Estimates, from a fitted model

Columns: ML-estimated index of refraction; ML-estimated dielectric constant; ML-estimated melting point T_m [kelvins]; ML-estimated atomic volume Ω [Å³ per atom]; ML-estimated bulk modulus B [GPa]
Tl2Ba2(SO4)3 = 1.7 13.4 1051 15.56 41.6
Ca9Au2O12 = 2.0 12.3 2048 13.63 115
Zn2GeSe4 = 2.6 10.2 1233 23.8 44.7
RbFe(SO4)2 = 1.7 8.0 1002 14.19 34.4
Cs2DyF5 = 1.4 6.7 1125 22.3 26.0
Al2W3O12 = 1.7 6.1 1479 15.36 49.8
ZnF2H4O2 = 1.5 6.5 536 8.93 32.6
PCl5 = 1.8 4.28 252 28.0 7.5
Zr2H8PtBr6N4 = 2.0 7.0 670 17.35 17.5
BeGeAs2 = 3.4 11.9 1392 19.59 78
Li6PSe5I = 2.1 7.9 1006 22.4 26.4
Na2TeO6H4 = 1.6 7.1 733 10.55 37.6
SmLaTaYbO7 = 2.0 25.3 2431 13.75 147
CdSiN2 = 2.3 10.8 1880 11.79 185
orthorhombic Mg0.83Zn0.17SiN2 (Pna2_1) = 2.0 9.3 2016 10.62 185
MgZr(BS3)2 = 2.6 13.6 1299 18.59 59